Estimates for ideal, clean interfaces

Crystal; Functional; Remark; W_sep [J m⁻²]
Pnnm Pd2B(110) on P-421m BaS3(100); ML-r2SCAN+rVV10; this method failed a lab check: work of separation; 1.6
Co₂FeSi(110) (Fm3̄m)/AlInP₂(112) (P4̄m2) [zincblende (110)] interface; ML-r2SCAN+rVV10; this method failed a lab check: work of separation; 2.35
HgPo(100) (Fm3̄m)/Ba₂ZrO₄(001) (I4/mmm) interface; ML-r2SCAN+rVV10; this method failed a lab check: work of separation; 0.62
Fm-3m Au(100) on Pm-3n Mo3Ge(111); ML-r2SCAN+rVV10; -; 3.43